Machine-learning estimates, not calculations

| compound | space group | system | functional | remark | result |
|---|---|---|---|---|---|
| α-Al2O3 | - | complex of one O atom in an interstitial position and Ca on the Al sublattice at nearest-neighbour separation | ML-predicted HSE06 | - | association energy for Ca_Al(-1) + O_i(0) → Ca_Al–O_i(-1) 0.65 eV |
| α-quartz silica | - | vanadium hopping between interstitial positions, net charge 0 | ML-estimated r2SCAN meta-GGA | - | migration barrier 0.51 eV |
| rutile SnO2 | - | nearest-neighbour pair of one Be atom in place of a host Sn atom and In substituting for Sn | estimated HSE06 | - | fixed-charge binding energy for Be_Sn(+1) + In_Sn(-1) → Be_Sn–In_Sn(0) 1.06 eV |
| 2H-WSe2 | - | Ge on the W site next to a vacant W site | estimated HSE06 | - | fixed-charge binding energy (q = 0) 0.58 eV |
| cuprite Cu2O | - | Ca(i) with charge +2 | ML-r2SCAN | - | diffusion barrier 0.55 eV |
| monoclinic HfO2 | - | vacancy left by a missing O atom adjacent to Cu at an interstitial site | ML-estimated HSE06 | - | association energy for v_O(+2) + Cu_i(+2) → v_O–Cu_i(+4) -0.62 eV |
| alpha-Ge | - | nearest-neighbour configuration of a single Cl atom replacing Ge and the Te-on-Ge substitution | ML-predicted HSE06 | - | binding energy (positive if they attract) (Cl_Ge(-1) + Te_Ge(+2) + e⁻ → Cl_Ge–Te_Ge(0)) 1.97 eV |
| β-Si3N4 | - | substitutional Na on the Si site paired with C at a site normally held by Si at nearest-neighbour distance | ML-HSE06 | - | binding energy of the pair in charge state +1 2.14 eV |
| HfZrO4 | Pc | Be_Zr substitutional defect next to one Zr atom in an interstitial position, an ordered alloy | ML-predicted HSE06 | - | reaction energy gain for Be_Zr(-2) + Zr_i(-1) → Be_Zr–Zr_i(-3) 0.98 eV |
| β-Ga2O3 | - | N interstitial in charge state -1 | ML-estimated r2SCAN | - | migration enthalpy 1.31 eV |
| diamond (C) | - | B on C's site next to Bi on C's site | ML-predicted HSE06 | - | binding energy with pair and constituents neutral 4.99 eV |
| hafnon, HfSiO4 | - | Co interstitial, q = +3 | estimated HSE06 | - | hopping barrier for long-range diffusion 1.14 eV |
| zinc-blende GaAs | - | Li-on-Ga substitution with the C_As substitutional defect as its nearest neighbour | estimated HSE06 | - | stabilization energy of the pair in C_As(-1) + Li_Ga(-2) → C_As–Li_Ga(-3) -0.72 eV |
| SiC | F-43m | interstitial Nb, q = +2, 3C | ML-estimated r2SCAN | - | kinetic barrier to long-range diffusion 2.08 eV |
| bixbyite In2O3 | - | Ti occupying one In site with the Ca-on-In substitution as its nearest neighbour | estimated HSE06 | - | binding energy, neutral complex from neutral partners 2.56 eV |
| zinc-blende InP | F-43m | oxygen on the phosphorus site paired with a Mn_i interstitial | ML-predicted HSE06 | - | binding energy (positive if they attract) (between neutral defects) 0.75 eV |
| zircon-type ZrSiO4 | - | nearest-neighbor pair of Li substituting for Si and Ga replacing a Si atom | ML-HSE06 | - | complex binding energy for total charge -4 -1.01 eV |
| B1 MgO | - | interstitial Mn immediately neighbouring In substituting for Mg | ML-predicted HSE06 | shallow levels aren't counted | location of ε(+3/+2) above the valence band edge 2.58 eV |
| hexagonal La2O3 | - | In_La-F_i complex | ML-predicted HSE06 | shallow levels aren't counted | -1/-3 level relative to the VBM 4.74 eV |
| alpha-quartz GeO2 | P3121 | nearest-neighbor pair of manganese in place of one germanium atom and carbon in place of one germanium atom | ML-HSE06 | shallow levels aren't counted | 0/-1 thermodynamic level below the CBM 1.68 eV |
| Si2N2O | Cmc21 | interstitial Ti atom in the +1 charge state, orthorhombic | ML-predicted r2SCAN | - | long-range migration barrier 0.73 eV |
| zincite (ZnO) | - | interstitial Be next to interstitial Fe | estimated HSE06 | - | energy released by the reaction Be_i(+2) + Fe_i(0) + e⁻ → Be_i–Fe_i(+1) 0.2 eV |
| wurtzite AlN | - | tin substituting for aluminum beside boron replacing an aluminum atom | ML-predicted HSE06 | - | binding energy of the neutral pair 0.48 eV |
| rhombohedral LaAlO3 | - | Ge on Al's site next to Si on La's site | ML-predicted HSE06 | - | complex binding energy for total charge +3 -0.13 eV |
| cubic BAs | - | interstitial N next to interstitial Ni | ML-HSE06 | shallow levels aren't counted | 0/-1 level below the conduction band minimum 1.2 eV |
| crystalline InGaZnO4, with Ga and Zn ordered in rows | - | interstitially diffusing P, q = +3 | ML-estimated HSE06 | - | migration energy 1.72 eV |
| cubic Sc2O3 | - | first-neighbour pair formed by an interstitial O atom and substitutional In on the Sc site | ML-HSE06 | - | fixed-charge binding energy (q = -2) 0 eV |
| 2H-WS2 | - | Cu_i defect next to the F-on-S substitution | ML-predicted HSE06 | shallow levels aren't counted | +2/+1 ionization level above the VBM 0.13 eV |
| 2H-MoS2 | - | Mg_Mo-W_Mo pair | ML-estimated HSE06 | - | pair binding energy (Mg_Mo(-1) + W_Mo(0) → Mg_Mo–W_Mo(-1)) 0.03 eV |
| fluorite CeO2 | - | Mg_Ce-Sc_Ce complex | estimated HSE06 | - | binding energy at E_F = mid-gap 0.08 eV |
| zinc-blende GaP | F-43m | C interstitial paired with an extra, interstitial C atom | estimated HSE06 | shallow levels aren't counted | thermodynamic +1/0 level above the valence band 0.16 eV |
| zinc-blende CdTe | - | Pd interstitial in the 0 charge state | estimated r2SCAN | - | migration enthalpy 0.47 eV |